BaCdTe2 in I-42d was studied in ML-r2SCAN+rVV10, where its average lattice thermal conductivity κL at 300 K without isotope scattering (Boltzmann transport equation, r2SCAN) equals 0.4 W/m-K.